Within ML-r²SCAN with HSE06 band edges, a H interstitial defect in La₃CuGeS₇ in P6₃ (under the most favorable growth conditions for the defect) (remark: further charges may be stable) is found to have a defect formation enthalpy with the Fermi energy at midgap of 1.61 eV.